Predictions of a model fitted to DFT (not simulated directly):

With ML-r2SCAN, we obtain for NdCrHfB3 [Cmmm] an enthalpy of formation of -0.52 eV atom⁻¹. With ML-r2SCAN, we obtain for Ir8In2As [P4/mmm] an ω_p of 3.90 eV. With ML-r²SCAN+rVV10 with HSE06 band edges, we obtain for a Nb2B3(010) (Cmcm) contact on C(100) (Fd-3m) (remark: this method failed a lab check) an electron barrier height of 4.31 eV. With ML-r²SCAN+rVV10, we obtain for the Nb2GeS4 bilayer (remark: this method failed a lab check) an ideal work of separation of 0.350 J m-2.